{"formula": "orthorhombic Ga2NiY", "sg": "Cmmm, #65", "xc": "ML-DFT (r2SCAN)", "lowest free-carrier plasma energy [eV]": 2.92}
{"formula": "orthorhombic NiO7P2Pd", "sg": "Imma, #74", "xc": "ML-DFT (r2SCAN)", "cohesion energy [eV atom⁻¹]": 5.06}
{"formula": "ZrZn5Al2", "sg": "P4/mmm", "xc": "ML-DFT (r2SCAN)", "interband part of Im ε(ω) at a photon energy of 1.25 eV": 28.2}
{"formula": "Ba5GeS6", "sg": "C2/m", "xc": "ML-r2SCAN+rVV10 and r2SCAN", "integrated molar absorption coefficient of the strongest IR band [km/mol]": 1013}
{"formula": "monoclinic AgC2O6Y", "sg": "C2/c, #15", "xc": "ML-r2SCAN+SOC", "valence-band spin splitting [meV]": 0.00}
{"formula": "InAl4Sb5", "sg": "Imm2", "xc": "ML-r2SCAN+rVV10", "density-of-states mass of conduction electrons [m₀]": 0.84}
{"formula": "tetragonal Ba2Ge2MgO7", "sg": "P-42_1m, #113", "case": "N_O", "xc": "ML-DD-RSH-CAM", "remark": "further charges may be stable", "trap depth Ec − Et (0/-) [eV]": 3.67}
{"formula": "orthorhombic Mo2O5Sr", "sg": "Pmmm, #47", "xc": "ML-DFT (r2SCAN)", "interband part of Im ε(ω) at a photon energy of 0.5 eV": 9.4}
{"formula": "orthorhombic Ba4FeO8Ta(111)", "sg": "Cmmm, #65", "case": "from the bulk band edges", "xc": "ML-r2SCAN+U", "electron affinity χ [eV]": 1.02}
{"formula": "tetragonal Ni3Pt3Sn8Zr2", "sg": "P4/mmm, #123", "xc": "ML-DFT (r2SCAN)", "single-crystal elastic constant C66 [GPa]": 47.8}
{"formula": "tetragonal Be4Cu", "sg": "P4/nmm, #129", "xc": "ML-DFT (r2SCAN)", "interband part of Im ε(ω) at a photon energy of 1 eV": 15.4}
{"formula": "P63/mmc MoTe2(0001) on I4/mcm Ta5Si3(101)", "xc": "ML-r2SCAN+rVV10", "minimum interfacial distance [Å]": 2.77}